Estimated by a model fitted to DFT

theta-alumina [C2/m], vanadium at an interstitial site adjacent to an Al monovacancy
functional: surrogate HSE
remark: shallow levels aren't counted
(0/1-) thermodynamic transition level above the valence band edge: 2.6 eV

monoclinic ZrO2, substitutional Mn on the Zr sublattice next to P in place of one Zr atom
functional: surrogate HSE06
remark: shallow levels aren't counted
thermodynamic charge transition level (+1/0) from the valence band: 1.77 eV

monoclinic HfO2 [P21/c], interstitial Na atom with a single C interstitial as its nearest neighbour
functional: surrogate HSE06
remark: shallow levels aren't counted
transition level above valence band (-2/-3): 5.47 eV

4H-SiC, nearest-neighbor pair of an O_i interstitial and substitutional La on the C sublattice
functional: ML-HSE06
remark: shallow levels aren't counted
(-1/-2) level measured from the valence band maximum: 2.79 eV

bixbyite Y2O3, N at a site normally held by O next to a single Se atom replacing O
functional: estimated HSE06
remark: shallow levels aren't counted
+1/0 thermodynamic level (from VBM): 2.45 eV

rock-salt MgO, Ga_O substitutional defect and P occupying one O site on neighbouring sites
functional: ML-predicted HSE06
remark: shallow levels aren't counted
thermodynamic +4/+2 level above the valence band: 1.78 eV

alpha-quartz SiO2 [P3221], nearest-neighbour configuration of one Cu atom in an interstitial position and Mg at a site normally held by Si
functional: ML-estimated HSE06
remark: shallow levels aren't counted
thermodynamic 0/-1 level above the valence band: 2.83 eV

rutile SnO2 [P42/mnm], Ge atom occupying a Sn site next to an In atom occupying a Sn site
functional: ML-estimated HSE06
remark: shallow levels aren't counted
+1/0 ionization level above the VBM: 0.26 eV

wurtzite GaN [P63mc], W atom occupying a Ga site next to Zr substituting for Ga
functional: ML-predicted HSE06
remark: shallow levels aren't counted
transition level above valence band (+2/+1): 2.43 eV

β-Si3N4, one Fe atom in an interstitial position and Sc on the Si sublattice on neighbouring sites
functional: surrogate HSE06
remark: shallow levels aren't counted
ε(+1/0) referenced to the valence band edge: 1.37 eV

hexagonal BN, first-neighbour pair formed by an interstitial Co atom and I occupying one N site
functional: ML-estimated HSE06
remark: shallow levels aren't counted
0/-1 charge-state transition energy above the VBM: 4.95 eV

zircon-type HfSiO4, B on Si's site next to Nb on Hf's site
functional: ML-estimated HSE06
remark: shallow levels aren't counted
ε(-2/-3) above the valence band maximum: 7.22 eV

Hf0.5Zr0.5O2 in hafnia's polar orthorhombic form, with Hf and Zr in alternate (001) planes, Al atom occupying a Hf site paired with interstitial Be
functional: surrogate HSE06
remark: shallow levels aren't counted
+2/+1 level relative to the VBM: 0.45 eV

diamond cubic Si, nearest-neighbour configuration of Se at a site normally held by Si and Ag at a site normally held by Si
functional: ML-HSE06
remark: shallow levels aren't counted
transition level above valence band (+2/+1): 0.02 eV

fluorite CeO2, extra, interstitial cobalt atom beside tin replacing a cerium atom
functional: surrogate HSE06
remark: shallow levels aren't counted
thermodynamic +4/+3 level above the valence band: 0.61 eV

wurtzite AlN, Al on the N sublattice with the Ag-on-Al substitution as its nearest neighbour
functional: estimated HSE06
remark: shallow levels aren't counted
ε(+5/+4) − E_V: 0.04 eV

β-Ga2O3, nearest-neighbour pair of one P atom in place of a host Ga atom and Ga at a site normally held by O
functional: surrogate HSE06
remark: shallow levels aren't counted
location of ε(+7/+5) above the valence band edge: 0.99 eV

zinc-blende InP, As_In-Hf_In complex
functional: ML-HSE06
remark: shallow levels aren't counted
location of ε(+2/+1) above the valence band edge: 0.49 eV